Calculated results with some random noise added

bixbyite Y2O3, interstitial oxygen paired with interstitial oxygen
functional: approximate hybrid DFT (HSE06)
remark: O_i–O_i(-4) is lower with its parts further apart
pair binding energy for Fermi energy at the conduction band edge (isolated defects minus complex): -1.37 eV

monoclinic HfO2 (P2_1/c, no. 14), niobium-on-hafnium substitution paired with a silicon-on-hafnium substitution
functional: approximate hybrid DFT (HSE06)
remark: some electrons of Si_Hf(-2) may be the host's own
pair binding energy for Nb_{Hf}[-] + Si_{Hf}[2-] ⇌ (Nb_{Hf}–Si_{Hf})[3-] (isolated defects minus complex): 0.22 eV

AlN, calcium-on-aluminum substitution paired with an yttrium-on-aluminum substitution
functional: approximate hybrid DFT (HSE06)
pair binding energy for Ca_{Al}[0] + Y_{Al}[0] ⇌ (Ca_{Al}–Y_{Al})[0] (isolated defects minus complex): 0.03 eV

theta-Al2O3 (C2/m), N on O's site next to N on O's site
functional: approximate hybrid DFT (HSE06)
pair binding energy for N_{O}[-] + N_{O}[-] ⇌ (N_{O}–N_{O})[2-] (isolated defects minus complex): -0.55 eV

zinc-blende Si0.5Ge0.5 (F-43m, no. 216), germanium vacancy paired with hydrogen in an interstitial position, ordered alloy
functional: approximate hybrid DFT (HSE06)
remark: v_Ge–H_i(0) can rearrange into a lower defect; v_Ge(0) can rearrange into a lower defect
pair binding energy for neutral defects (isolated defects minus complex): 2.17 eV

C (Fd-3m, no. 227), nitrogen on a lattice site paired with phosphorus on a lattice site
functional: approximate hybrid DFT (HSE06)
pair binding energy for N_{C}[-] + P_{C}[+] ⇌ (N_{C}–P_{C})[0] (isolated defects minus complex): 2.19 eV

zinc-blende GaAs (F-43m), B on Ga's site next to a vacancy of As
functional: approximate hybrid DFT (HSE06)
remark: the host may rearrange around B_Ga–v_As(-1); B_Ga–v_As can rearrange into a lower defect; v_As can rearrange into a lower defect
pair binding energy for Fermi energy at the conduction band edge (isolated defects minus complex): -0.06 eV

beta-Ga2O3, aluminum-on-gallium substitution paired with lithium in an interstitial position
functional: approximate hybrid DFT (HSE06)
pair binding energy for neutral defects (isolated defects minus complex): 0.11 eV

cubic Sc2O3 (Ia-3, no. 206), zirconium-on-scandium substitution paired with the oxygen vacancy
functional: approximate hybrid DFT (HSE06)
pair binding energy for Zr_{Sc}[+] + V_{O}[+] ⇌ (Zr_{Sc}–V_{O})[2+] (isolated defects minus complex): -0.14 eV

hexagonal La2O3 (P-3m1), Sr on La's site next to a vacancy of O
functional: approximate hybrid DFT (HSE06)
pair binding energy for Fermi energy at mid-gap (isolated defects minus complex): 0.33 eV

bixbyite In2O3, hafnium-on-indium substitution paired with a zinc-on-indium substitution
functional: approximate hybrid DFT (HSE06)
pair binding energy for neutral defects (isolated defects minus complex): 2.27 eV

4H-SiC, phosphorus-on-silicon substitution paired with fluorine in an interstitial position
functional: approximate hybrid DFT (HSE06)
pair binding energy for P_{Si}[+] + F_{i}[+] ⇌ (P_{Si}–F_{i})[2+] (isolated defects minus complex): -0.31 eV

GaN, scandium-on-gallium substitution paired with the nitrogen vacancy
functional: approximate hybrid DFT (HSE06)
pair binding energy for Sc_{Ga}[0] + V_{N}[0] ⇌ (Sc_{Ga}–V_{N})[0] (isolated defects minus complex): 0.53 eV

α-quartz SiO2 (P3221), Hf on Si's site next to N on O's site
functional: approximate hybrid DFT (HSE06)
remark: the host may rearrange around Hf_Si–N_O(+4); Hf_Si–N_O(+4) may not be converged
pair binding energy for Hf_{Si}[0] + N_{O}[+] + 3 h⁺ ⇌ (Hf_{Si}–N_{O})[4+] (isolated defects minus complex): 1.96 eV

Si, indium on a lattice site paired with tellurium on a lattice site
functional: approximate hybrid DFT (HSE06)
pair binding energy for In_{Si}[-] + Te_{Si}[2+] ⇌ (In_{Si}–Te_{Si})[+] (isolated defects minus complex): 1.44 eV

HfSiO4 (I4_1/amd, no. 141), hafnium vacancy paired with hydrogen in an interstitial position
functional: approximate hybrid DFT (HSE06)
pair binding energy for neutral defects (isolated defects minus complex): 6.15 eV

α-quartz GeO2, nitrogen-on-oxygen substitution paired with an yttrium-on-germanium substitution
functional: approximate hybrid DFT (HSE06)
remark: N_O–Y_Ge can rearrange into a lower defect; the host may rearrange around N_O–Y_Ge(+2); the host may rearrange around N_O(+2); Y_Ge can rearrange into a lower defect
pair binding energy for N_{O}[2+] + Y_{Ge}[0] ⇌ (N_{O}–Y_{Ge})[2+] (isolated defects minus complex): 3.4 eV

CaF2 (Fm-3m, no. 225), lanthanum-on-calcium substitution paired with a lanthanum-on-calcium substitution
functional: approximate hybrid DFT (HSE06)
remark: the host may rearrange around La_Ca–La_Ca(-2); the host may rearrange around La_Ca(-1)
pair binding energy for La_{Ca}[-] + La_{Ca}[-] ⇌ (La_{Ca}–La_{Ca})[2-] (isolated defects minus complex): 0.4 eV

ZnTe, phosphorus-on-tellurium substitution paired with the tellurium vacancy
functional: approximate hybrid DFT (HSE06)
remark: the host may rearrange around P_Te–v_Te(-1); P_Te–v_Te can rearrange into a lower defect; v_Te can rearrange into a lower defect
pair binding energy for P_{Te}[-] + V_{Te}[0] ⇌ (P_{Te}–V_{Te})[-] (isolated defects minus complex): 0.68 eV

ordered Hf0.5Zr0.5O2 (Pc, no. 7), tantalum-on-hafnium substitution paired with hydrogen in an interstitial position, ordered alloy
functional: approximate hybrid DFT (HSE06)
pair binding energy for Ta_{Hf}[+] + H_{i}[-] ⇌ (Ta_{Hf}–H_{i})[0] (isolated defects minus complex): 0.56 eV

cubic BAs (F-43m, no. 216), beryllium-on-boron substitution paired with hydrogen in an interstitial position
functional: approximate hybrid DFT (HSE06)
pair binding energy for neutral defects (isolated defects minus complex): 1.46 eV

anatase (TiO2), magnesium-on-titanium substitution paired with a nitrogen-on-oxygen substitution
functional: approximate hybrid DFT (HSE06)
pair binding energy for Mg_{Ti}[2-] + N_{O}[2+] ⇌ (Mg_{Ti}–N_{O})[0] (isolated defects minus complex): 0.84 eV

CuAu-type In0.5Ga0.5As, silicon-on-indium substitution paired with hydrogen in an interstitial position, ordered alloy
functional: approximate hybrid DFT (HSE06)
pair binding energy for Si_{In}[+] + H_{i}[+] + 2 e⁻ ⇌ (Si_{In}–H_{i})[0] (isolated defects minus complex): 0.7 eV

monoclinic ZrO2 (P21/c), La on Zr's site next to Si on Zr's site
functional: approximate hybrid DFT (HSE06)
pair binding energy for neutral defects (isolated defects minus complex): 0.46 eV

ZnSe, chlorine-on-selenium substitution paired with a chlorine-on-selenium substitution
functional: approximate hybrid DFT (HSE06)
remark: the host may rearrange around Cl_Se–Cl_Se(0)
pair binding energy for Fermi energy at the conduction band edge (isolated defects minus complex): 0.54 eV